Surrogate-model predictions for known or invented materials (not simulated directly).

Calculations on CaCu3Co (P-1, No. 2) with ML-r2SCAN yield a B of 89 GPa.

With ML-r2SCAN+SOC, we obtain for PtSi4N2H16Cl6 (Immm) a valence-band linear Rashba/Dresselhaus spin-splitting coefficient of 0.0000 eV Å.

With ML-r2SCAN, we obtain for Ca2Y5Mg2Cd2Pt2 (Amm2, No. 38) a density of states at the Fermi level of 0.83 per eV per atom.

Calculations on CsAuC2 (P4/mmm, No. 123) with ML-r2SCAN shifted to the HSE06 gap+SOC yield an ordinary-ray index of refraction at a wavelength of 589 nm of 1.81.

Calculations on RbZnF4 (Pmm2, No. 25) with ML-r2SCAN yield a F_vib(50 K) of 38.4 meV per atom.

With ML-r2SCAN, we obtain for HfRh2Zn3 (P6/mmm, No. 191) a ħω_p (intraband, unscreened) of 4.67 eV.

With ML-r2SCAN, we obtain for Mg4Pt2Ag (I4/mmm, No. 139) a lowest plasma frequency ωp of 5.26 eV.

With ML-r2SCAN, we obtain for Ta3W (Immm, No. 71) a −ε1/ε2 at 633 nm of 0.06.

Calculations on SrCaCuIr (Amm2) with ML-r2SCAN yield a real part of the dielectric function at 633 nm of 0.3.

Calculations on Ni2Cu8Ir (P-1, No. 2) with ML-r2SCAN yield a width of the hyperbolic region of 0.000 eV.

Calculations on AuAlN2 (P-1, No. 2) with ML-r2SCAN yield a F_vib(100 K) of 78.7 meV per atom.

With ML-HSE06+SOC, we obtain for the GaAs/Zn0.8125Mg0.1875S0.125Se0.875 interface, pseudomorphic on GaAs(001) a predicted Eg(Zn0.8125Mg0.1875S0.125Se0.875) of 2.55 eV.